Estimated by a model fitted to DFT

surrogate r²SCAN+rVV10 run on I41md TaP(103) on Pbam Ti9Se2(100) finished: work of separation W_sep = 4.33 J m-2